Approximate values from a learned model for possibly hypothetical materials (not first-principles results).

ordered Rb2Te0.5S0.5 (space group P4/mmm)
functional: ML-r2SCAN+SOC
spin-orbit-induced spin splitting in the valence band: 0.00 meV